# Machine-learning estimates (not calculations)

- Au2PtAg4 in No. 12: ML-DFT-r2SCAN Pugh ratio (K/G) 3.8
- Pnma CaZrO3(010) on Cmcm ZrGe2(021), fit 4: ML-r²SCAN+rVV10 shortest interatomic distance across the interface 1.9 angstrom